Machine-learning estimates, not calculations

With ML-r2SCAN+rVV10, we obtain for P4132 Mo3Al2C(100) on I-42d SiO2(001) (remark: this method failed a lab check: work of separation) an interfacial work of separation of 2.51 J m-2.

Calculations on cubic V3Sb(100)/orthorhombic NbB(010) with ML-r2SCAN+rVV10 yield an interfacial work of separation of 4.55 J m-2.

With ML-r2SCAN+rVV10, we obtain for P4/nmm ZrS(001) on C2/m Zn2V2O7(110) (remark: this method failed a lab check: work of separation) an interfacial work of separation of 0.96 J m-2.

With ML-r2SCAN+rVV10, we obtain for I4/mcm Hf2Si(001) on P213 RuSi(100) (remark: this method failed a lab check: work of separation) an interfacial work of separation of 5 J m-2.

With ML-r2SCAN+rVV10, we obtain for cubic AgSbF6(100)/trigonal Li2ZrF6(10-10) an interfacial work of separation of 0.45 J m-2.

Calculations on cubic LaMg(110)/monoclinic Cu2SnS3(010) with ML-r2SCAN+rVV10 (remark: this method failed a lab check: work of separation) yield an interfacial work of separation of 2.41 J m-2.

With ML-r2SCAN+rVV10, we obtain for rhombohedral PdCoO2(01-15)/trigonal Sb2Te(0001) an interfacial work of separation of 1.79 J m-2.

With ML-r2SCAN+rVV10, we obtain for Ag(111) on ZrO2(100) (polar orthorhombic hafnia structure) (remark: this method failed a lab check: a work of adhesion's change between two substrates) an interfacial work of separation of 0.73 J m-2.

With ML-r2SCAN+rVV10, we obtain for matlockite-type BaHCl(001)/NaCl-type KH(110) an interfacial work of separation of 0.24 J m-2.

Calculations on P4/mmm TiAlN2(001) [rock salt (100)] on F-43m TbNiSb(100) with ML-r2SCAN+rVV10 (remark: this method failed a lab check: work of separation) yield an interfacial work of separation of 2.14 J m-2.

Calculations on tetragonal AlInP2(100) [zincblende (110)]/orthorhombic Ag2SeO4(011) with ML-r2SCAN+rVV10 yield an interfacial work of separation of 1.7 J m-2.

With ML-r2SCAN+rVV10, we obtain for Pm-3m KMgF3(110) on P63mc GaN(11-20) an interfacial work of separation of 0.91 J m-2.

Calculations on the SiC(11−20) (4H type)–La(001) interface with ML-r2SCAN+rVV10 (remark: this method failed its lab check) yield an interfacial work of separation of 2.86 J m-2.

Calculations on tetragonal Nb4N5(100)/FeB-type TiB(210) with ML-r2SCAN+rVV10 yield an interfacial work of separation of 2.94 J m-2.

With ML-r2SCAN+rVV10, we obtain for cubic Nb3Pt(110)/scheelite-type CaZnF4(001) (remark: this method failed a lab check: work of separation) an interfacial work of separation of 1.79 J m-2.

Calculations on hexagonal Nb3S4(11-20)/orthorhombic CaBr2(010) with ML-r2SCAN+rVV10 (remark: this method failed a lab check: work of separation) yield an interfacial work of separation of 0.58 J m-2.